Estimates, from a fitted model

For each compound: ML-estimated formation enthalpy [eV atom⁻¹]; ML-estimated linear thermal expansion coefficient [10⁻⁶/K]; ML-estimated thermal conductivity [W/(m K)]
YGe3: -0.53 15.2 19.8
La5Ca24: -0.02 19.6 33.0
Cu1.7Ca0.3O: -1.02 10.7 1.58
HfAl0.5Zn2.5: -0.35 14.0 28.9
Mg2IrO4: -2.12 7.4 6.7
GdIr: -0.70 9.0 19.5
Ba2MoO5: -2.80 13.6 1.64
Na7Pb3BrCl18: -1.47 33.6 0.62
Sb2Zn11: -0.02 18.7 22.8
MnIr2S4: -0.62 6.9 7.1
CsErCuIr2S6: -1.00 11.9 1.88
RePt: -0.17 6.3 49.9
Ga8Nb7S22: -1.08 10.6 2.99
SiW (Pnma): -0.25 6.9 24.7
TiAl0.6Zn2.4: -0.30 14.8 29.1
AlGe: -0.05 11.4 10.3
VPdBr4: -0.83 22.3 1.29
La3NO3: -3.12 10.8 2.02
Ta3As2: -0.51 8.1 5.6
Sr3Te2O9: -2.29 11.9 1.98
YSb3Ga9 (R32): -0.23 15.6 12.1
SrOs5: 0.17 6.9 12.9
Ge2YbAl: -0.53 14.8 17.0
PbMnO3: -1.62 9.2 2.26